crystal; system; theory; ionization potential [eV]
rynersonite (calcium metatantalate); (010) surface, from the bulk band edges; ML-HSE; 7.78